ZnSiAsP (Cc), Gd-on-Zn substitution
functional: ML-r2SCAN with HSE06 band edges
remark: further charges may be stable; 4f levels left out
E(+1/0) - E_VBM: 1.72 eV